At the ML-HSE06 hybrid DFT level, Cs₃K₂RuO₆ (space group C2/m) shows a predicted band gap Eg of 1.24 eV.
At the ML-r2SCAN+rVV10 level, amorphous W75Ba25 oxide (remark: a learned potential made the glass) shows a Young's modulus of elasticity of 33.6 GPa.